{"formula": "Lu3Hf/a-HfO2 gate stack", "xc": "ML-r²SCAN", "remark": "a learned potential made the glass; this method failed a lab check", "Φm,eff [eV]": 3.3}
{"formula": "Cd3Hf/a-Al2O3 gate stack", "xc": "ML-r²SCAN", "remark": "a learned potential made the glass; this method failed a lab check", "Φm,eff [eV]": 3.7}
{"formula": "Co3Al/a-ZrO2 gate stack, interfacial oxygen 7 nm⁻²", "xc": "ML-r²SCAN", "remark": "a learned potential made the glass; this method failed a lab check", "Φm,eff [eV]": 4.5}
{"formula": "IrRu/a-SiO2 gate stack", "xc": "ML-r²SCAN", "remark": "a learned potential made the glass; this method failed a lab check", "Φm,eff [eV]": 4.5}
{"formula": "LaTa/a-Al2O3 gate stack, interfacial oxygen 7 nm⁻²", "xc": "ML-r²SCAN", "remark": "a learned potential made the glass; this method failed a lab check", "Φm,eff [eV]": 3.1}
{"formula": "Fe3Cr on amorphous Al2O3 with 7 O/nm² between them", "xc": "ML-r²SCAN", "remark": "a learned potential made the glass; this method failed a lab check", "Φm,eff [eV]": 5.3}
{"formula": "Y3Tl/a-HfO2 gate stack", "xc": "ML-r²SCAN", "remark": "a learned potential made the glass; this method failed a lab check", "Φm,eff [eV]": 3.3}
{"formula": "PdRu/a-Al2O3 gate stack", "xc": "ML-r²SCAN", "remark": "a learned potential made the glass; this method failed a lab check", "Φm,eff [eV]": 4.7}
{"formula": "crystalline MoAlN2/a-HfSiO4 gate stack", "xc": "ML-r²SCAN", "remark": "a learned potential made the glass; this method failed a lab check", "Φm,eff [eV]": 3.9}
{"formula": "Os3Lu on amorphous Al2O3", "xc": "ML-r²SCAN", "remark": "a learned potential made the glass; this method failed a lab check", "Φm,eff [eV]": 3.7}
{"formula": "La3Ni/a-Al2O3 gate stack", "xc": "ML-r²SCAN", "remark": "a learned potential made the glass; this method failed a lab check", "Φm,eff [eV]": 3.4}
{"formula": "Cr3Sn/a-ZrO2 gate stack", "xc": "ML-r²SCAN", "remark": "a learned potential made the glass; this method failed a lab check", "Φm,eff [eV]": 4.2}